{"formula": "melt-quenched amorphous SnGaSeS (atomic ratio Sn:Ga:Se:S = 43:32:15:10)", "xc": "ML-r2SCAN+rVV10", "remark": "a learned potential made the glass", "E-modulus [GPa]": 49.6}
{"formula": "melt-quenched amorphous Mg15Nb13.5Y9O62.4", "xc": "ML-r2SCAN+rVV10", "remark": "a learned potential made the glass", "E-modulus [GPa]": 107}
{"formula": "a-CoGaB (atomic ratio Co:Ga:B = 53:11:36)", "xc": "ML-r2SCAN", "remark": "a learned potential made the glass; the modulus is about 15% above a fully relaxed glass's", "E-modulus [GPa]": 194}
{"formula": "amorphous In63Hf21Sn16 oxide", "xc": "ML-r2SCAN+rVV10", "remark": "a learned potential made the glass", "E-modulus [GPa]": 118}
{"formula": "amorphous Ti52Ga39Se9 oxide", "xc": "ML-r2SCAN+rVV10", "remark": "a learned potential made the glass", "E-modulus [GPa]": 103}
{"formula": "melt-quenched amorphous B:H (71 at.% B and 29 at.% H, 2.788 g/cm3)", "xc": "ML-r2SCAN+rVV10", "remark": "a learned potential made the glass", "E-modulus [GPa]": 506}
{"formula": "amorphous Cr56Zr18Ge17Nb9 oxide", "xc": "ML-r2SCAN+rVV10", "remark": "a learned potential made the glass", "E-modulus [GPa]": 58}
{"formula": "a-NiMoB (atomic ratio Ni:Mo:B = 57:7:36)", "xc": "ML-r2SCAN", "remark": "a learned potential made the glass; the modulus is about 15% above a fully relaxed glass's", "E-modulus [GPa]": 176}
{"formula": "amorphous Mg49Si30P21 oxynitride with 50% N", "xc": "ML-r2SCAN+rVV10", "remark": "a learned potential made the glass", "E-modulus [GPa]": 144}
{"formula": "melt-quenched amorphous Zn17.2Te14.5Si7.4O60.9", "xc": "ML-r2SCAN+rVV10", "remark": "a learned potential made the glass", "E-modulus [GPa]": 58}
{"formula": "melt-quenched amorphous Zn33.5Ta6.1Ge3.9O56.5", "xc": "ML-r2SCAN+rVV10", "remark": "a learned potential made the glass", "E-modulus [GPa]": 91}
{"formula": "melt-quenched amorphous Zr–O–N (35.5 at.% Zr, 51.6 at.% O and 12.9 at.% N)", "xc": "ML-r2SCAN+rVV10", "remark": "a learned potential made the glass", "E-modulus [GPa]": 146}